Estimates from a network trained on simulations for possibly hypothetical materials (not calculations)

formula & symmetry & system & functional & remark & result \\
\hline
MgSSe (62.5% Se)/HgMgS (37.5% Hg) heterojunction, (001) orientation, at the in-plane lattice constant of In₀.₇₅Al₀.₂₅As & - & - & ML-HSE06 + spin-orbit coupling & this method failed a lab check & electron barrier from the first layer into the second -1.12 eV \\
monoclinic Sr₈Ni₆N₇ & C2/c & - & ML-DFT (r2SCAN) & - & formation energy -0.64 eV/atom \\
rhombohedral NaLiCu₂TeO₆ & R3̄m & - & ML-hybrid DFT (HSE06) & - & estimated band gap 3.60 eV \\
MgHfNiZn & F-43m & (111) surface & ML-DFT (r2SCAN) & - & work function 3.58 eV \\
tetragonal Li₈Sn₇Pt₄S & I4̄2m & - & ML-r²SCAN+rVV10 & - & estimated band gap 0.00 eV \\
monoclinic Au₂SiSe₃ & Cc & for T = 300 K & ML-r²SCAN+rVV10 & - & isotopically pure lattice thermal conductivity 0.89 W/(m K) \\
tetragonal La₂Mn₂O₃S₂ & I4/mmm & - & ML-DFT (r2SCAN) & without LO-TO splitting & highest zone-center phonon frequency 493 cm-1 \\
tetragonal NdCuAs₂ & I4₁22 & - & ML-DFT (r2SCAN) & - & plasma frequency 4.51 eV \\
2L-Ta₂NiSe₆ & - & - & ML-r²SCAN+rVV10 & this method failed a lab check & work of separation 0.336 J/m² \\
cubic Al(100)/orthorhombic Zn₂SnO₄(100) [spinel (110)] interface, lattice match 3 & - & - & ML-r²SCAN+rVV10 & this method failed a lab check & work of separation 2.24 J/m² \\
InGaSb (6.25% In)/Al₀.₂₅Ga₀.₇₅As₀.₂₅Sb₀.₇₅ heterojunction, (001) orientation, at the in-plane lattice constant of InAs & - & - & ML-HSE06 + spin-orbit coupling & this method failed a lab check & electron barrier from the first layer into the second 0.00 eV \\
rhombohedral YSc₂Zr & R3̄m & - & ML-DFT (r2SCAN) & - & plasma frequency 2.61 eV \\
orthorhombic LaMg₂ & Imma & (011) face & ML-DFT (r2SCAN) & - & work function 2.97 eV \\
orthorhombic SrGe₃Pb₈S₁₂ & Immm & - & ML-r²SCAN+rVV10 & - & formation energy -0.69 eV/atom \\
cubic Ti₃Ir₂₀B₆ & Fm3̄m & - & ML-DFT (r2SCAN) & - & phonon-limited resistivity at 300 K 49 μΩ cm \\
Ge₂₇Te₃₈S₃₅ glass (at.%) & - & - & ML-r²SCAN+rVV10 & a learned potential made the glass & density 4.21 g/cm³ \\
cubic YAg(110)/cubic GaP(110) interface & - & - & ML-r²SCAN+rVV10 with HSE06 band edges & this method failed a lab check & electron barrier 1.07 eV \\
tetragonal MoO₂(001)/cubic LiAlGe(100) interface & - & - & ML-r²SCAN+rVV10 with HSE06 band edges & this method failed a lab check & electron barrier 0.53 eV \\
interface between CrHf and amorphous Al₂O₃ & - & - & ML-DFT (r2SCAN) & a learned potential made the glass & unrelaxed work of separation 3.48 J/m² \\
cubic Cr₄SiS₈ & F4̄3m & - & ML-hybrid DFT (HSE06) & - & electronic permittivity 7.88 \\
cubic BaSr₂₆O₂₇ & Fm3̄m & - & ML-DFT (r2SCAN) & - & hole mass 1.69 m_e \\
orthorhombic SiMn₃ & Immm & (010) face & ML-RPBE & - & adsorption energy of C by RPBE 1.60 eV \\
CaW3O10 & P21/c & interstitial O & ML-hybrid DFT (HSE06) & further charges may be stable & transition level above valence band (+1/0) 1.72 eV \\
Na2CeAcS4 & P2/m & (001) surface & ML-r²SCAN+rVV10 & - & surface energy 0.55 J/m2 \\
V₃Si on top of ZnTe(110) & - & - & ML-DFT (r2SCAN) & - & interface energy 1.33 J/m² \\
Ga3TeSeS6 & C2/m & - & ML-r²SCAN+rVV10 & - & estimated band gap 0.26 eV \\
interface between Hf₃Ca and amorphous HfO₂ & - & - & ML-DFT (r2SCAN) & a learned potential made the glass & unrelaxed work of separation 3.05 J/m² \\
GaAsSb (56.25% Sb)/In₀.₅₆₂₅Al₀.₂₅Ga₀.₁₈₇₅As heterojunction, (001) orientation, at the in-plane lattice constant of InAs & - & - & ML-HSE06 + spin-orbit coupling & this method failed a lab check & hole barrier from the first layer into the second 0.48 eV \\
triclinic Dy₂Lu₃Sb₅O₂₀ & P1̄ & for T = 300 K & ML-DFT (r2SCAN) & - & isotopically pure lattice thermal conductivity 3.5 W/(m K) \\
ThSi2-type PuSi₂ & - & - & ML-DFT (r2SCAN) & - & bulk modulus 88 GPa \\
cubic Cu(100)/cubic Cu₃TaTe₄(100) interface & - & - & ML-r²SCAN+rVV10 with HSE06 band edges & this method failed a lab check & electron barrier 0.54 eV \\
In₀.₃₁₂₅Ga₀.₆₈₇₅As₀.₇₅Sb₀.₂₅/AlGaAs (93.75% Al) heterojunction, (001) orientation, at the in-plane lattice constant of In₀.₂₅Ga₀.₇₅As & - & - & ML-HSE06 + spin-orbit coupling & this method failed a lab check & hole barrier from the first layer into the second 0.88 eV \\